compound & symmetry & case & theory & VBM depth below vacuum [eV] \\
\hline
(110)-oriented CaPd$_{2}$O$_{3}$ surface & I4$_{1}$/amd & from the bulk band edges & ML-HSE & 5.6 \\